# Predictions of a model fitted to DFT for real and hypothetical materials

[ML-DFT-HSE06] HfNb3TlIn2S6 (space group R3m): estimated band gap = 0.00 eV